Approximate values from a learned model for materials that may not exist (not first-principles results)

a SiO$_2$(101) (I$\bar{4}$2d)/Li(100) stack was studied in ML-r²SCAN+rVV10 (remark: this method failed a lab check), where its interfacial work of separation equals 2.70 J/m^2.
Within ML-r²SCANh, La4Bi2O9 (P1) (remark: without LO-TO splitting) is found to have a highest-frequency Γ mode without LO–TO splitting of 618 cm-1.
RhTe$_3$ (#11) was studied in ML-vdW-DF-cx, where its ΔE$_f$ equals -0.27 eV atom⁻¹.
YbAs$_2$H$_{11}$C$_4$O$_9$ (#1) was studied in ML-r²SCAN+rVV10, where its predicted VBM–CBM gap equals 0.65 eV.
LaSn3 on c-BN(001) was studied in ML-r2SCAN, where its interfacial energy per unit area (γ$_{int}$) equals 3.29 J/m^2.
the interface of PbGe$_{0.75}$Ti$_{0.25}$O$_3$ with Ca$_{0.5}$Pb$_{0.5}$Sn$_{0.5}$Ti$_{0.5}$O$_3$, strained to Ba$_{0.5}$Pb$_{0.5}$Sn$_{0.5}$Ti$_{0.5}$O$_3$ (001) was studied in an ML model of a dielectric-dependent hybrid+SOC (remark: this method failed a lab check), where its band offset VBM(first layer) − VBM(second layer) equals -0.16 eV.
Within ML-r2SCAN, CsSb$_2$Cl$_7$ (#62) is found to have an electronic dielectric permittivity ε$_{el}$ (r2SCAN meta-GGA) of 3.61.
Within ML-r2SCAN, amorphous Ni$_{48}$Hf$_{30}$Zr$_{22}$ (remark: a learned potential made the glass) is found to have a ΔE$_f$ of -0.32 eV atom⁻¹.
Within ML-r²SCAN with HSE06 band edges, sulfur substituting for arsenic in FeSi$_4$As$_4$ (#1) (remark: further charges may be stable) is found to have a transition level ε(+/0) measured from the VBM of 1.69 eV.
the In(101)–Sc$_2$O$_3$(110) interface was studied in ML-r²SCAN+rVV10 with HSE06 band edges, where its n-type barrier height equals 1.93 eV.
Pt(111) on C(001) (diamond structure) was studied in ML-r²SCAN+rVV10 (remark: this method failed a lab check), where its interfacial work of separation equals 3.84 J/m^2.
Within ML-r2SCAN, amorphous Sn38In30Hf21Zn11 oxide (remark: a learned potential made the glass) is found to have a static relative permittivity of 16.1.